Machine-learning estimates, not calculations

formula & method & remark & work of separation [J/m²] \\
\hline
interface between Os(0001) and Ti$_2$N(110) (anti-rutile type) & ML-r2SCAN+rVV10 & this method has passed no lab check, and failed one on pairs that react & 4.16 \\
rhombohedral Bi(01$\bar{1}$2) covered by cubic TiN(100) & ML-r2SCAN+rVV10 & - & 0.77 \\
perovskite YScO$_3$(110) covered by hexagonal Tc(0001) & ML-r2SCAN+rVV10 & this method failed a lab check: work of separation & 1.6 \\
hexagonal AlB$_2$(10$\bar{1}$2) covered by hexagonal Pt$_2$Si$_3$(0001) & ML-r2SCAN+rVV10 & - & 2.56 \\
hexagonal MoSe$_2$(0001) covered by hexagonal InGaO$_3$(10$\bar{1}$0) & ML-r2SCAN+rVV10 & - & 0.38 \\
cubic NaBr(100) covered by cubic Si(110) & ML-r2SCAN+rVV10 & - & 0.23 \\
bcc Mo(110) covered by tetragonal Ta$_5$Ge$_3$(110) & ML-r2SCAN+rVV10 & - & 5.23 \\
hexagonal WC(10$\bar{1}$0) covered by orthorhombic V$_2$B$_3$(111) & ML-r2SCAN+rVV10 & - & 4.02 \\
tetragonal CuGaS$_2$(110) covered by cubic ZrIr$_3$(100) & ML-r2SCAN+rVV10 & this method failed a lab check: work of separation & 2.41 \\
tetragonal Ta$_2$B(001) covered by B2 ErMg(100) & ML-r2SCAN+rVV10 & - & 3.46 \\
monoclinic In$_6$S$_7$(001) covered by hexagonal Hf$_5$Ge$_3$(10$\bar{1}$1) & ML-r2SCAN+rVV10 & this method failed a lab check: work of separation & 2.45 \\
cubic Rb$_2$TeCl$_6$(110) covered by D03 Fe$_3$Al(110) & ML-r2SCAN+rVV10 & this method failed a lab check: work of separation & 1.65 \\
monoclinic TaON(100) covered by cubic Cu$_3$Au(100) & ML-r2SCAN+rVV10 & this method failed a lab check: work of separation & 1.62 \\
Pm-3m ScPd3(111) on P-3m1 ZrS2(0001) & ML-r2SCAN+rVV10 & this method failed a lab check: work of separation & 1.37 \\
rhombohedral Bi$_2$Te$_2$S(0001) covered by bcc W(110) & ML-r2SCAN+rVV10 & this method failed a lab check: work of separation & 1.65 \\
hexagonal LaZn$_5$(10$\bar{1}$0) covered by fcc Al(100) & ML-r2SCAN+rVV10 & - & 2.34 \\
wurtz-stannite Cu$_2$ZnSiS$_4$(010) covered by fcc Pd(110) & ML-r2SCAN+rVV10 & this method failed a lab check: work of separation & 1.6 \\
tetragonal Nb$_5$Te$_4$(110) covered by tetragonal Y$_2$BiO$_2$(101) & ML-r2SCAN+rVV10 & - & 0.79 \\
P4/mcc NbTe4(100) on Im-3m Nb(110) & ML-r2SCAN+rVV10 & - & 1.99 \\
tetragonal TaMoN(001) covered by tetragonal WSi$_2$(110) & ML-r2SCAN+rVV10 & - & 2.1 \\
Immm Na2PtO2(011) on Ibam SiSe2(110) & ML-r2SCAN+rVV10 & - & 0.37 \\
orthorhombic SrCaSi(001) covered by tetragonal SnO$_2$(100) & ML-r2SCAN+rVV10 & - & 2.37 \\
Fm-3m InTe(100) on P63/mmc Ti3AlC2(0001) & ML-r2SCAN+rVV10 & - & 2.91 \\
tetragonal CrO$_2$(110) covered by cubic YIr$_2$(110) & ML-r2SCAN+rVV10 & - & 2.91 \\
scheelite CaWO$_4$(001) covered by orthorhombic AlGaN$_2$(100) [wurtzite (11-20)] & ML-r2SCAN+rVV10 & - & 2.33 \\
D0a TaNi$_3$(100) covered by cubic YPd$_3$(111) & ML-r2SCAN+rVV10 & - & 3.81 \\
orthorhombic CaAg(111) covered by cubic LiZn(110) & ML-r2SCAN+rVV10 & - & 1.45 \\
orthorhombic Cd$_2$GeAs$_4$(100) covered by bcc Mo(111) & ML-r2SCAN+rVV10 & this method failed a lab check: work of separation & 2.89 \\
Fm-3m Cu(110) on P42/mnm RuO2(101) & ML-r2SCAN+rVV10 & - & 1.92 \\
tetragonal WSi$_2$(101) covered by orthorhombic BaAg$_2$(112) & ML-r2SCAN+rVV10 & - & 2.07 \\
Cmcm YSi(010) on Fm-3m Co(100) & ML-r2SCAN+rVV10 & - & 2.34 \\
I4/mmm TaNi2(110) on Pm-3m HfRu(110) & ML-r2SCAN+rVV10 & - & 4.68 \\